Predictions of a model fitted to DFT for known or invented materials:

crystal, space group, method, refractive index perpendicular to the c axis at 589 nm
Bi2SrNiO6, R-3, ML-r2SCAN shifted to the HSE06 gap, 2.65
PuFr2O4, I4/mmm, ML-r2SCAN shifted to the HSE06 gap, 2.10
WLiSbO6, P-4, ML-r2SCAN shifted to the HSE06 gap, 2.15
CdI, P-3m1, ML-r2SCAN shifted to the HSE06 gap + SOC, 2.52